Surrogate-model predictions

| formula | symmetry | system | method | remark | result |
|---|---|---|---|---|---|
| monoclinic zirconium(IV) oxide | No. 14 | defect pair of In substituting for Zr and La substituting for Zr | ML-estimated hybrid DFT (HSE06) | - | pair binding energy (energy released on pairing) for neutral pair from neutral constituents 1.27 eV |
| 4H-carborundum | - | defect pair of Al substituting for Si and K substituting for C | ML-predicted hybrid DFT (HSE06) | shallow levels aren't counted | E(+/0) - E_VBM 1.33 eV |
| gallium mononitride (GaN) | - | defect pair of interstitial Li and interstitial vanadium | estimated hybrid DFT (HSE06) | shallow levels aren't counted | E(3+/2+) - E_VBM 1.59 eV |
| gallium monophosphide (GaP) | - | defect pair of Re substituting for Ga and Te substituting for P | estimated hybrid DFT (HSE06) | - | pair binding energy (energy released on pairing) for n-type limit, EF = Ec 0.78 eV |